crystal, space group, functional, estimated dE_g/d ln V [eV]
ZnS2O6F2, "P-3, trigonal", ML-r2SCAN+U+rVV10, -0.9
BaGe2Ga2O7, "C2, monoclinic", ML-r2SCAN meta-GGA, -2.1
Cd6Ca3B3AsP2O9, "P-1, triclinic", ML-r2SCAN meta-GGA, -2.6
YAs3H10C9O9, "P2/m, monoclinic", ML-r2SCAN+rVV10, 2.7
Mg2SrPF8, "P1, triclinic", ML-r2SCAN+U, 0.0
Mg2Ag2TeO6, "C2/m, monoclinic", ML-r2SCAN meta-GGA, -1.7
ordered Bi2Te3.75Se1.25As2, "P-3m1, trigonal", ML-r2SCAN+rVV10, 3.7
TiAgSi2O7, "C2, monoclinic", ML-r2SCAN meta-GGA, -1.8
MnC2O4·3H2O, Pcca, ML-r2SCAN+U, 3.6
CoCl3, "P6_322, hexagonal", ML-r2SCAN meta-GGA, 0.9
GaInZnTeSe3, "P1, triclinic", ML-r2SCAN+rVV10, -2.0
Zr2Y2O5S2, "I4/mmm, tetragonal", ML-r2SCAN meta-GGA, 1.5
CaMn2Sn2O9, "P-1, triclinic", ML-r2SCAN+U, -6.3
CaAs2Te2Se6, "P-1, triclinic", ML-r2SCAN+rVV10, 2.1
ZrBa5N4Br2, "P-3m1, trigonal", ML-r2SCAN meta-GGA, 0.5
C19H10BrCl3O, "P-1, triclinic", ML-r2SCAN+rVV10, 0.9
BiAg2SbSe4, "Imma, orthorhombic", ML-r2SCAN meta-GGA, 1.5
ordered Sr3In0.5Ga1.5O7, "P1, triclinic", ML-r2SCAN+U, -2.3
CdBaSiTe4, "Ama2, orthorhombic", ML-r2SCAN+rVV10, 1.9
ordered Mg0.25Zn0.25Cd0.5Te, "P-42m, tetragonal", ML-r2SCAN+rVV10, -3.7
Bi4Ba8OF2, "I4/mmm, tetragonal", ML-r2SCAN+rVV10, 1.5
TaAuN2, "R-3m, rhombohedral", ML-r2SCAN meta-GGA, 2.2
Pt2Ag4Cl3F9, "P2_1/c, monoclinic", ML-r2SCAN meta-GGA, 1.1
KCdMn2O5, P4/mmm, ML-r2SCAN+U, -0.4